Calculated results with some random noise added

[approximate DFT-HSE06] alpha-quartz SiO2 (space group P3221), Hf on Si's site next to S on O's site (remark: Hf_Si–S_O(+3) may not be converged; the host may rearrange around Hf_Si–S_O(+2)): trap level E_t − E_v (2+/3+) = 1.09 eV
[approximate DFT-HSE06] ferroelectric orthorhombic HfO2, titanium incorporated on the hafnium sublattice next to the oxygen self-interstitial: trap level E_t − E_v (4−/3−) = 5.91 eV